Machine-learning estimates, not calculations

Compound  Theory  Remark  Result
P6222 TaGe2(10-11) on I4/mmm TiAl3(112)  surrogate r2SCAN+rVV10  -  interface separation energy 2.66 J/m2
cubic YPd$_{3}$(100) grown on cubic BaS(100)  surrogate r2SCAN+rVV10  this method failed a lab check: work of separation  interface separation energy 1.21 J/m2
cubic Rb$_{2}$Se(110) grown on tetragonal AlInP$_{2}$(100) [zincblende (110)]  surrogate r2SCAN+rVV10  -  interface separation energy 0.78 J/m2
orthorhombic CoB(210) grown on L12 VRh$_{3}$(110)  surrogate r2SCAN+rVV10  -  interface separation energy 4.65 J/m2
tetragonal Ta$_{3}$B$_{2}$(110) grown on tetragonal TaMoN(001)  surrogate r2SCAN+rVV10  -  interface separation energy 3.26 J/m2
bcc Cr(100) grown on tetragonal Hf$_{5}$Te$_{4}$(110)  surrogate r2SCAN+rVV10  -  interface separation energy 1.7 J/m2
rhombohedral Ti$_{2}$O$_{3}$(11$\bar{2}$0) grown on trigonal Ti$_{2}$O(10$\bar{1}$0)  surrogate r2SCAN+rVV10  -  interface separation energy 3.51 J/m2
P-3m1 TiSe2(0001) on R-3 Te4O9(0001)  surrogate r2SCAN+rVV10  this method failed a lab check: work of separation  interface separation energy 0.3 J/m2
cubic CoSi(111) grown on hexagonal Ta$_{2}$GaC(0001)  surrogate r2SCAN+rVV10  -  interface separation energy 5.25 J/m2
fluorite-type PtIn$_{2}$(111) grown on cubic Mo$_{3}$Ga(111)  surrogate r2SCAN+rVV10  -  interface separation energy 2.85 J/m2
cubic K$_{2}$SiF$_{6}$(110) grown on hexagonal MoS$_{2}$(0001)  surrogate r2SCAN+rVV10  -  interface separation energy 0.22 J/m2
4H-CdBr$_{2}$(0001) grown on orthorhombic Al$_{4}$CO$_{4}$(110)  surrogate r2SCAN+rVV10  -  interface separation energy 0.23 J/m2
B20 PdGa(110) grown on tetragonal Mo$_{5}$Ge$_{3}$(110)  surrogate r2SCAN+rVV10  -  interface separation energy 3.55 J/m2
orthorhombic Sr$_{3}$GeO(100) grown on tetragonal CuBSe$_{2}$(110)  surrogate r2SCAN+rVV10  -  interface separation energy 1.39 J/m2
bcc Na(110) grown on orthorhombic Pt$_{3}$Ge$_{2}$(100)  surrogate r2SCAN+rVV10  -  interface separation energy 1.95 J/m2
cubic ScPt$_{3}$(110) grown on Pu2C3-type Y$_{2}$C$_{3}$(110)  surrogate r2SCAN+rVV10  -  interface separation energy 3.79 J/m2
tetragonal TaO2 (110) deposited on rhombohedral LiCoO2 (10-14)  surrogate r2SCAN+rVV10  this method failed a lab check: work of separation  interface separation energy 1.35 J/m2
tetragonal TiGa$_{3}$(001) grown on hexagonal Nb$_{2}$AlC(0001)  surrogate r2SCAN+rVV10  -  interface separation energy 4.47 J/m2
CuPd(110)/CaWO$_{4}$(112) interface  surrogate r2SCAN+rVV10  this method failed a lab check: a work of adhesion's change between two substrates  work of interfacial separation per unit area 0.79 J/m2
hexagonal SrAg$_{5}$(10$\bar{1}$0) grown on zircon-type TaBO$_{4}$(110)  surrogate r2SCAN+rVV10  this method failed a lab check: work of separation  interface separation energy 1.21 J/m2
cubic Ir$_{3}$Ge$_{7}$(100) grown on antiperovskite Ti$_{3}$InN(110)  surrogate r2SCAN+rVV10  -  interface separation energy 4.17 J/m2
α-CdP$_{2}$(110) grown on M'-GdTaO$_{4}$(001)  surrogate r2SCAN+rVV10  -  interface separation energy 0.7 J/m2
cubic TiC(100) grown on β-Mo$_{2}$N(101)  surrogate r2SCAN+rVV10  -  interface separation energy 3.76 J/m2
hexagonal VP(10$\bar{1}$0) grown on trigonal Ni$_{2}$In$_{3}$(10$\bar{1}$0)  surrogate r2SCAN+rVV10  -  interface separation energy 2.3 J/m2
rhombohedral Ba$_{3}$Nb$_{2}$O$_{8}$(0001) grown on hexagonal K$_{3}$Bi(0001)  surrogate r2SCAN+rVV10  -  interface separation energy 0.94 J/m2
Pm-3m ThTe(110) on Fm-3m Ar(110)  surrogate r2SCAN+rVV10  this method failed a lab check: work of separation  interface separation energy 0.17 J/m2
hexagonal Hf(0001) grown on rhombohedral La$_{4}$Ti$_{3}$O$_{12}$(01$\bar{1}$2)  surrogate r2SCAN+rVV10  this method failed a lab check: work of separation  interface separation energy 2.22 J/m2
orthorhombic Pd$_{3}$Te$_{2}$(110) grown on MAX-phase Ti$_{2}$AlN(0001)  surrogate r2SCAN+rVV10  -  interface separation energy 4.04 J/m2
W(110)/LaOCl(001) interface  surrogate r2SCAN+rVV10  this method failed a lab check: a work of adhesion's change between two substrates  work of interfacial separation per unit area 0.65 J/m2
monoclinic Cu$_{2}$SnS$_{3}$(010) grown on orthorhombic Gd$_{3}$NbO$_{7}$(100)  surrogate r2SCAN+rVV10  -  interface separation energy 1.69 J/m2
CuPd(110)/TaN-terminated Ta$_{2}$N($\bar{1}$2$\bar{1}$1) interface  surrogate r2SCAN+rVV10  this method has passed no lab check, and failed one on pairs that react  work of interfacial separation per unit area 3.91 J/m2
tetragonal NbAs(001) grown on cubic SrCl$_{2}$(111)  surrogate r2SCAN+rVV10  this method failed a lab check: work of separation  interface separation energy 0.71 J/m2